cubic Sr3SnO(110) deposited on cubic ScPtSb(100) by ML-r²SCAN+rVV10 (remark: this method failed a lab check) -> ideal work of separation 1.22 J/m²
cubic V3Sn(100) deposited on hexagonal YCuO2(11-20) by ML-r²SCAN+rVV10 (remark: this method failed a lab check) -> ideal work of separation 2.26 J/m²
tetragonal Ba2SnO4(001) deposited on trigonal HfTe2(0001) by ML-r²SCAN+rVV10 (remark: this method failed a lab check) -> ideal work of separation 0.35 J/m²
cubic ScN(100) deposited on monoclinic YTaO4(001) by ML-r²SCAN+rVV10 (remark: this method failed a lab check) -> ideal work of separation 1.36 J/m²
hexagonal Zr5Ge3(10-10) deposited on tetragonal Bi2O2Se(112), fit 4 by ML-r²SCAN+rVV10 (remark: this method failed a lab check) -> ideal work of separation 3.16 J/m²
cubic InAs(110) deposited on hexagonal GaN(0001)A by ML-r²SCAN+rVV10 (remark: this method failed a lab check) -> ideal work of separation 1.76 J/m²
trigonal La2O3(01-11) deposited on tetragonal Mo5Ge3(100) by ML-r²SCAN+rVV10 (remark: this method failed a lab check) -> ideal work of separation 1.49 J/m²
tetragonal TaP(103) deposited on cubic Li(110) by ML-r²SCAN+rVV10 (remark: this method failed a lab check) -> ideal work of separation 2.21 J/m²
tetragonal AgInSe2(110) deposited on trigonal SiO2(01-11) by ML-r²SCAN+rVV10 (remark: this method failed a lab check) -> ideal work of separation 0.84 J/m²
trigonal PdTe2(0001) deposited on hexagonal CdS(0001)A by ML-r²SCAN+rVV10 (remark: this method failed a lab check) -> ideal work of separation 0.49 J/m²
cubic MgCu2(100) deposited on monoclinic As2Se3(010) by ML-r²SCAN+rVV10 (remark: this method failed a lab check) -> ideal work of separation 1.51 J/m²
cubic Pb(111) deposited on monoclinic Co2Al9(001) by ML-r²SCAN+rVV10 (remark: this method failed a lab check) -> ideal work of separation 1.59 J/m²
cubic GaSb(110) deposited on tetragonal Ba2SnO4(001) by ML-r²SCAN+rVV10 (remark: this method failed a lab check) -> ideal work of separation 0.41 J/m²
F-43m CuBr(110) on P-4m2 InGaAs2(112) [zincblende (110)] by ML-r²SCAN+rVV10 (remark: this method failed a lab check) -> ideal work of separation 0.81 J/m²
cubic PrMg2(100) deposited on rhombohedral Fe2O3(10-11) by ML-r²SCAN+rVV10 (remark: this method failed a lab check) -> ideal work of separation 3.26 J/m²
orthorhombic BaAg2(011) deposited on cubic TaN(100) by ML-r²SCAN+rVV10 (remark: this method failed a lab check) -> ideal work of separation 1.05 J/m²
SiO2(101) [P41212] deposited on orthorhombic BiGaO3(010), fit 2 by ML-r²SCAN+rVV10 (remark: this method failed a lab check) -> ideal work of separation 1.32 J/m²
orthorhombic ZnCl2(010) deposited on cubic PtAs2(100) by ML-r²SCAN+rVV10 (remark: this method failed a lab check) -> ideal work of separation 0.67 J/m²
cubic Al(100) deposited on cubic SrTiO3(110) by ML-r²SCAN+rVV10 (remark: this method failed a lab check) -> ideal work of separation 1.36 J/m²
orthorhombic NiSb2(101) deposited on trigonal PtSe2(0001) by ML-r²SCAN+rVV10 (remark: this method failed a lab check) -> ideal work of separation 0.49 J/m²
Fm-3m LiCl(100) on I-42d CuBSe2(110) by ML-r²SCAN+rVV10 (remark: this method failed a lab check) -> ideal work of separation 0.18 J/m²
Fm-3m ZrC(100) on Pm-3m Pd3Sn(110) by ML-r²SCAN+rVV10 (remark: this method failed a lab check) -> ideal work of separation 2.73 J/m²
orthorhombic LaYO3(001) deposited on cubic TiN(100) by ML-r²SCAN+rVV10 (remark: this method failed a lab check) -> ideal work of separation 1.61 J/m²
cubic SrTl(111) deposited on hexagonal BN(0001) by ML-r²SCAN+rVV10 (remark: this method failed a lab check) -> ideal work of separation 0.35 J/m²
cubic Ag(111) deposited on hexagonal TiB2(0001) by ML-r²SCAN+rVV10 (remark: this method failed a lab check) -> ideal work of separation 3.37 J/m²
I4/mcm TlInSe2(211) on Pm-3m UO3(100) by ML-r²SCAN+rVV10 (remark: this method failed a lab check) -> ideal work of separation 0.55 J/m²
tetragonal AlInAs2(112) [zincblende (110)] deposited on trigonal CaZn2As2(0001) by ML-r²SCAN+rVV10 (remark: this method failed a lab check) -> ideal work of separation 0.84 J/m²
cubic Xe(100) deposited on tetragonal BaTiO3(100), fit 2 by ML-r²SCAN+rVV10 (remark: this method failed a lab check) -> ideal work of separation 0.21 J/m²
cubic LaRu2(100) deposited on tetragonal HfO2(001) by ML-r²SCAN+rVV10 (remark: this method failed a lab check) -> ideal work of separation 1.92 J/m²
cubic ZnS(110) deposited on tetragonal TiAl(001) by ML-r²SCAN+rVV10 (remark: this method failed a lab check) -> ideal work of separation 2.87 J/m²
hexagonal Ru(10-10) deposited on tetragonal Ba3In2O6(001) by ML-r²SCAN+rVV10 (remark: this method failed a lab check) -> ideal work of separation 1.50 J/m²
hexagonal Mg(0001) deposited on tetragonal Gd2BiO2(101) by ML-r²SCAN+rVV10 (remark: this method failed a lab check) -> ideal work of separation 1.02 J/m²